Surrogate-model predictions

{"formula": "BP(110)/CdZnTe₂(100) [zincblende (110)] interface", "xc": "ML-r2SCAN+rVV10", "work of separation [J/m²]": 0.84}
{"formula": "Pm-3n V3Si(110) on I41md NbAs(001)", "xc": "ML-r2SCAN+rVV10", "work of separation [J/m²]": 4.84}